A fitted model's guesses for possibly hypothetical materials (not calculations)

Formula  Method  ΦBn [eV]
Tl(0001) on Nb2O5(110) (B-type pentoxide structure)  ML-r2SCAN+rVV10 with HSE06 band edges  0.9
Cu(001)/LaOBr(001) stack  ML-r2SCAN+rVV10 with HSE06 band edges  1.3
Ta(110)/Sn-terminated CaSnO₃(010) stack  ML-r2SCAN+rVV10 with HSE06 band edges  0.6
Zn(0001) on LaPO4(001) (monazite structure)  ML-r2SCAN+rVV10 with HSE06 band edges  3.0
Cu3Au(111) on CaZrO3(001) (orthorhombic perovskite structure)  ML-r2SCAN+rVV10 with HSE06 band edges  2.1
Pt(001)/ZnTiO₃(0001) stack  ML-r2SCAN+rVV10 with HSE06 band edges  2.6
V(110)/B₂O₃(011̄1) stack  ML-r2SCAN+rVV10 with HSE06 band edges  3.2
Pt(001)/SnO₂(101) stack  ML-r2SCAN+rVV10 with HSE06 band edges  0.4
TiN(001) on Sr-ended SrHfO3(101) (orthorhombic perovskite structure)  ML-r2SCAN+rVV10 with HSE06 band edges  1.2
Rh(111)/MgCO₃(101̄4) stack  ML-r2SCAN+rVV10 with HSE06 band edges  3.0
Ga(010)/Sr-terminated SrZrO₃(010) stack  ML-r2SCAN+rVV10 with HSE06 band edges  1.5
CuPd(110)/BaSO₄(001) stack  ML-r2SCAN+rVV10 with HSE06 band edges  4.4
CuAu(101)/BaWO₄(101) stack  ML-r2SCAN+rVV10 with HSE06 band edges  3.1
Au(001)/ThO₂(110) stack  ML-r2SCAN+rVV10 with HSE06 band edges  4.0
Rh(001) on Ga2O3(010) (β-gallia structure)  ML-r2SCAN+rVV10 with HSE06 band edges  1.3
Cu₃Au(111)/SnO₂(110) stack  ML-r2SCAN+rVV10 with HSE06 band edges  -0.2
Hf(0001)/Sc₂Si₂O₇(111) stack  ML-r2SCAN+rVV10 with HSE06 band edges  1.6
CuAu(101)/Al-terminated LiAlO₂(101) stack  ML-r2SCAN+rVV10 with HSE06 band edges  3.5
Tl(0001)/β-silicon nitride-type Si₃N₄(101̄0) stack  ML-r2SCAN+rVV10 with HSE06 band edges  3.6
Ta(110)/KBr(110) stack  ML-r2SCAN+rVV10 with HSE06 band edges  1.4
W(110)/Na₂O(111) stack  ML-r2SCAN+rVV10 with HSE06 band edges  2.5
Ni(111) on Si2N2O(010) (sinoite structure)  ML-r2SCAN+rVV10 with HSE06 band edges  4.3
Cd(0001)/KBr(110) stack  ML-r2SCAN+rVV10 with HSE06 band edges  2.3
AgMg(110)/BaO-terminated BaZrO₃(001) stack  ML-r2SCAN+rVV10 with HSE06 band edges  1.3